Estimates, from a fitted model

ML-estimated band-gap energy [eV]
GaMoS₂ is 1.3
Al₂NiS₄ is 1.5
Ca3Fe2TeO9 is 2.3
Pd(BrO3)2 is 1.8
ZnP is 1.2
Ga₀.₅₉₇In₀.₃₉₈Se₀.₉₉₅B₀.₀₁ is 1.4
Mg₁.₉₈Eu₀.₀₂Si₀.₃₉Sn₀.₆Bi₀.₀₁ is 0.47
Li₀.₁Zn₀.₅Ge₁.₅Ga₀.₉N₃ is 3.1
Li₄S₁₂Sn₅ is 2.0
Cr₀.₉₂Zr₀.₀₈GeTe₃ is 0.35
BaF₄Na is 3.1
Cs2AgBiBr5.89H0.11 is 2.2
Sn0.2SSi0.8 is 1.7
InSe₀.₀₄₉₅Te₀.₉₄₀₅ is 0.47
Sr2CuGe2O7 (P-421m) is 3.0
Ba2Ni0.39Zn0.61TeO6 is 3.4